Estimates, from a fitted model

# ML-estimated Debye characteristic temperature [K]; ML-estimated volume per atom [Å³]; ML-estimated energy of formation [eV per atom]
GdTlHgTe3: 130, 32.4, -0.8
Mn2O: 440, 11.64, -1.2
silicon mononitride (Fm-3m): 830, 9.60, -0.8
Cr2NiPt: 430, 12.85, -0.13
CrNi2Sb: 260, 13.75, -0.24
LaErSe3: 230, 26.5, -2.2
ZrTiNbBiB (Im-3m): 300, 17.47, -0.55
EuMg0.4Zn1.6As2: 270, 22.4, -0.9